crystal & symmetry & functional & single-crystal elastic constant C66 [GPa] \\
\hline
In$_{4}$HfN$_{4}$ & I4/m, No. 87 & ML-r2SCAN meta-GGA & 62.2 \\
Ta$_{4}$CoNi & I422, No. 97 & ML-r2SCAN meta-GGA & 82.3 \\
MoTe$_{4}$Br & P-1, No. 2 & ML-r2SCAN+rVV10 & 10.3 \\
SbMgGa$_{2}$O$_{6}$ & C2/c, No. 15 & ML-r2SCAN meta-GGA & 48.2 \\
PdSeGeO6 & P42nm & ML-r2SCAN meta-GGA & 196.2 \\
BaKLa$_{2}$Ni & P4/mmm, No. 123 & ML-r2SCAN meta-GGA & 10.5 \\
La$_{6}$Re$_{2}$Se$_{9}$S$_{4}$ & Pm, No. 6 & ML-r2SCAN+rVV10 & 35.5 \\
YPtAuBe$_{2}$ & Cmmm, No. 65 & ML-r2SCAN meta-GGA & 48.9 \\
Pu6AsSb3S2 & C2/m & ML-r2SCAN+rVV10 & 38.1 \\
SAl3 & P42/mnm & ML-r2SCAN meta-GGA & 41.8 \\
TlPS$_{4}$ & C2/m, No. 12 & ML-r2SCAN+rVV10 & 9.5 \\
CuPd$_{5}$ & Pmmn, No. 59 & ML-r2SCAN meta-GGA & 62.6 \\